In place of calculations or measurements, all entries below give a machine-learned model's estimate of what the named method would yield. Some random noise has been added.

Note on the 1NN complex of the W_i defect with the Co-on-Ga substitution in In0.5Ga0.5As, with In and Ga in alternate (001) planes (the real alloy is mostly random) (remark: all defects neutral): binding energy with ML-predicted HSE06 is 2.5 eV.
In ML-predicted r2SCAN, the segregation energy (best interface site versus semiconductor bulk, negative values favour pile-up) associated with the Al-on-Si substitution at the boundary between Si(111) and a film of ZrIr3 (remark: an idealized interface) is about -1.5 eV.
Q: What is the ML-predicted r2SCAN interface segregation energy (lowest-energy interface site minus semiconductor bulk site) for Si on the Ge sublattice at the VSi2 (CrSi2 type)/Ge(111) interface (remark: an idealized interface)? A: 0.0 eV.
The ML-predicted HSE06 number for the pair binding energy (energy of the isolated neutral defects minus that of the neutral pair) of a defect pair in BAs with an empty B lattice site next to a single In atom replacing B is 1.44 eV.
Our ML-predicted HSE06 estimate of the pair binding energy (energy of the isolated neutral defects minus that of the neutral pair) for interstitial Ni taken up by an empty Ga lattice site in zinc-blende GaP is 4.99 eV.
For the interfacial segregation energy (energy at the preferred interface site, taking the semiconductor interior as zero) for the C-on-Si substitution at the junction of WSi2 and SiGe(110) (remark: an idealized interface), the ML-predicted r2SCAN value is about -1.2 eV.
We consider interstitial Mo paired with one As atom in place of a host O atom at nearest-neighbour distance in polar orthorhombic HfO2, for which the ML-predicted HSE06 pair binding energy (energy of the isolated neutral defects minus that of the neutral pair) is 4.6 eV.
With exchange and correlation described by ML-predicted r2SCAN, the segregation energy for Zn at an interstitial site at the junction of Be (hcp) and Ge(111) (remark: an idealized interface) is -1.33 eV.
